Learned estimates of DFT results for possibly hypothetical materials (not first-principles results).

Cs2PdF6 in Fm-3m by ML-r2SCAN (remark: without LO-TO splitting) -> highest optical phonon frequency at Γ 588 cm-1
Rb6CaS4 in P63mc by ML-r²SCAN+rVV10 (remark: without LO-TO splitting) -> highest optical phonon frequency at Γ 266 cm-1
Ni3SnO5 in P21/m by ML-r²SCAN+U (remark: without LO-TO splitting) -> highest optical phonon frequency at Γ 657 cm-1
ZnFeON in Pmc21 by ML-r2SCAN (remark: without LO-TO splitting) -> highest optical phonon frequency at Γ 714 cm-1
Ba4YAl2I12F5 in R3m by ML-r2SCAN (remark: without LO-TO splitting) -> highest optical phonon frequency at Γ 549 cm-1
Dy2Cd(SO4)2(TeO3)2 in P-1 by ML-r2SCAN (remark: without LO-TO splitting) -> highest optical phonon frequency at Γ 1171 cm-1
Cs2Li2SiS4 in P-1 by ML-r²SCAN+rVV10 (remark: without LO-TO splitting) -> highest optical phonon frequency at Γ 552 cm-1
Ni2SnO4 in P-1 by ML-r2SCAN (remark: without LO-TO splitting) -> highest optical phonon frequency at Γ 654 cm-1
Rb2ZnCoF6 in P-1 by ML-r²SCAN+U (remark: without LO-TO splitting) -> highest optical phonon frequency at Γ 484 cm-1
Cd2MgAlSi2As5Se in P1 by ML-HSEsol (remark: without LO-TO splitting) -> highest optical phonon frequency at Γ 424 cm-1
EuPdIn in P-62m by ML-r2SCAN (remark: without LO-TO splitting) -> highest optical phonon frequency at Γ 158 cm-1
KAl(PO4)F in P3 by ML-r2SCAN (remark: without LO-TO splitting) -> highest optical phonon frequency at Γ 1171 cm-1
Ba3AlZnO5 in I4/mmm by ML-r2SCAN (remark: without LO-TO splitting) -> highest optical phonon frequency at Γ 690 cm-1
Ti15TeO7 in R3m by ML-r2SCAN (remark: without LO-TO splitting) -> highest optical phonon frequency at Γ 552 cm-1
Ni3(SbO4)2 in P21/c by ML-r²SCAN+U (remark: without LO-TO splitting) -> highest optical phonon frequency at Γ 757 cm-1
GeSb4SiO7(ScO3)2 in P1 by ML-HSE06 (remark: without LO-TO splitting) -> highest optical phonon frequency at Γ 982 cm-1
SmCoO3 in Pnma by ML-r²SCAN+U (remark: without LO-TO splitting) -> highest optical phonon frequency at Γ 672 cm-1
C12H8Cl2N2 in P21/c by ML-r²SCAN+rVV10 (remark: without LO-TO splitting) -> highest optical phonon frequency at Γ 3166 cm-1
BaPdP2O7 in C2/c by ML-r2SCAN (remark: without LO-TO splitting) -> highest optical phonon frequency at Γ 1208 cm-1
CoMoPoO6 in P21212 by ML-r²SCAN+U+rVV10 (remark: without LO-TO splitting) -> highest optical phonon frequency at Γ 887 cm-1
SnPoO4 in I41md by ML-r²SCAN+U (remark: without LO-TO splitting) -> highest optical phonon frequency at Γ 698 cm-1
Ge2SeO3 in Cm by ML-r²SCAN+rVV10 (remark: without LO-TO splitting) -> highest optical phonon frequency at Γ 851 cm-1
SrAl2S4 in I422 by ML-r2SCAN (remark: without LO-TO splitting) -> highest optical phonon frequency at Γ 508 cm-1
glaserite-type Rb3LuV2O8 by ML-r2SCAN (remark: without LO-TO splitting) -> highest optical phonon frequency at Γ 958 cm-1